Machine-learning estimates, not calculations

We ran surrogate r2SCAN+rVV10 on the tetragonal PbClF (001)/tetragonal BaO2 (001) interface and found that its work of separation is 0.33 J/m².
We ran surrogate r2SCAN+rVV10 on the anti-ThCr2Si2-type La2BiO2 (101)/hexagonal MoTe2 (0001) interface (remark: this method failed a lab check: work of separation) and found that its work of separation is 0.52 J/m².
When the CrB-type TaB (111)/hexagonal Hf3Al3C5 (0001) interface is calculated with surrogate r2SCAN+rVV10, the work of separation is 3.57 J/m².
When F-43m CdSe(111)A on P63/mmc WS2(0001) is calculated with surrogate r2SCAN+rVV10, the work of separation is 0.27 J/m².
When the face-centered cubic Ag (110)/B1 LiF (100) interface is calculated with surrogate r2SCAN+rVV10 (remark: this method failed a lab check: work of separation), the work of separation is 0.41 J/m².
When the orthorhombic InPO4 (010)/TiO2 (101) (I41/amd) interface is calculated with surrogate r2SCAN+rVV10, the work of separation is 0.72 J/m².
When the TiAl3-type NbGa3 (001)/face-centered cubic Ni (111) interface is calculated with surrogate r2SCAN+rVV10, the work of separation is 3.86 J/m².
We ran surrogate r2SCAN+rVV10 on the cubic LuRh2 (110)/cubic Laves phase NdMg2 (110) interface and found that its work of separation is 3.28 J/m².
We ran surrogate r2SCAN+rVV10 on R-3 Y6WO12(01-12) on Fm-3m Na2O(110) and found that its work of separation is 1.62 J/m².
When the hexagonal LaBr3 (10-10)/cubic InSb (111)A interface is calculated with surrogate r2SCAN+rVV10, the work of separation is 0.32 J/m².
When Pa-3 PdSb2(110) on Cmcm YBO3(100) is calculated with surrogate r2SCAN+rVV10 (remark: this method failed a lab check: work of separation), the work of separation is 0.91 J/m².
We ran surrogate r2SCAN+rVV10 on the α-V3S (110)/orthorhombic KAs (001) interface (remark: this method failed a lab check: work of separation) and found that its work of separation is 0.65 J/m².
When the trigonal HfTe2 (0001)/β-BaCu4S3 (010) interface is calculated with surrogate r2SCAN+rVV10 (remark: this method failed a lab check: work of separation), the work of separation is 0.47 J/m².
We ran surrogate r2SCAN+rVV10 on P-3m1 Zr5Te6(10-10) on P21/m TaSe3(10-1) and found that its work of separation is 0.37 J/m².
When the stannite-type Cu2CdGeTe4 (001)/cubic CaTe (100) interface is calculated with surrogate r2SCAN+rVV10, the work of separation is 0.62 J/m².
We ran surrogate r2SCAN+rVV10 on Im-3m Ta(100) on I4/mmm Ca4As2O(001) (remark: this method failed a lab check: work of separation) and found that its work of separation is 1.35 J/m².